| formula | method | remark | separation work [J/m^2] |
|---|---|---|---|
| Im-3m Li(110)/P42/n Zr3Ge(110) | ML-r2SCAN+rVV10 | this method failed a lab check | 1.83 |
| Fm-3m MgSe(100)/I41/a BaWO4(112), coincidence cell 2 | ML-r2SCAN+rVV10 | this method failed a lab check | 0.73 |